- tetragonal Gd2YbAlBr3 (space group P4/mmm): ML-DFT-HSE06 predicted energy gap 0.05 eV